According to ML-r²SCAN with HSE06 band edges, Cu_Ge in Na4GeO4 (sodium orthogermanate) [P-1] (remark: further charges may be stable) has an acceptor ionization energy (0/−) of 2.67 eV. According to ML-r²SCAN with hybrid band edges, a GaN channel with an a-Ca0.9Tb0.1O1.05 dielectric (remark: a learned potential made the glass; this method failed a lab check; 4f levels left out) has a conduction band offset (CBO, Ca0.9Tb0.1O1.05 relative to GaN) of 1.02 eV. At the ML-r²SCAN+rVV10 level, amorphous B64Si36 oxynitride with 24% N (remark: a learned potential made the glass) shows an elastic modulus (E) of 59 GPa. At the ML-r²SCAN+rVV10 level, Np4Al3Se [Pmmm] shows a modulus of rigidity of 41.8 GPa. According to ML-r²SCAN with HSE06 band edges, K_Ba in post-aragonite barium carbonate (remark: further charges may be stable) has an acceptor ionization energy (0/−) of 1.24 eV. According to ML-r²SCAN with HSE06's shift, amorphous boron lithium titanium oxide (B0.78Li0.14Ti0.08O1.4) (remark: a learned potential made the glass; this method failed a lab check) has a predicted Tauc gap of 4.89 eV. At the ML-r2SCAN level, CaNb2GaGe [Imm2] shows a modulus of rigidity of 50 GPa. At the ML-r²SCAN+rVV10 with HSE06 band edges level, Ta2AlC(0001) [P6_3/mmc] on 4H SiC(0001)A (remark: this method failed a lab check) shows an electron injection barrier of 1.62 eV. At the ML-PBEsol+U level, CaCo3(P2O7)2 [P2_1/c] shows an ε∞ of 3.26. According to ML-r²SCAN+rVV10 with HSE06 band edges, Pt(111) [Fm-3m] on RbAgO(101) [I4/mmm] (remark: this method failed a lab check) has an electron injection barrier of 1.42 eV. According to ML-HSE06, amorphous silicon aluminum strontium oxide (Al/(Si+Al+Sr) = 0.29, Sr/(Si+Al+Sr) = 0.24) (remark: a learned potential made the glass) has a predicted Eg including tail states of 5.45 eV. At the ML-r²SCAN+U level, FeP3O9 (iron(III) metaphosphate) [P2_12_12_1] shows a low-frequency dielectric constant of 6.9.